Neural-network predictions for possibly hypothetical materials (not calculations)

When a (001) slab of monoclinic SrPtO2(OH)2 in No. 14 is calculated with ML-r2SCAN+rVV10, the surface formation energy is 1.01 J m⁻².

We ran ML-r²SCAN on rhombohedral ordered Ge0.2Si0.8 in No. 166 and found that its G-modulus is 64 GPa.

When the (001) surface of BaSr3Si2O8 in P-42m is calculated with ML-r²SCAN, the surface formation energy is 0.88 J m⁻².

We ran ML-r²SCAN on rhombohedral In4MgAl2CO12 in No. 148 and found that its static k value is 12.1.